A fitted model's guesses for possibly hypothetical materials (not calculations).

[ML-r2SCAN+rVV10] Ba2CaTe3 in P-3m1, at 300 K: monoisotopic lattice thermal conductivity = 4.2 W/m·K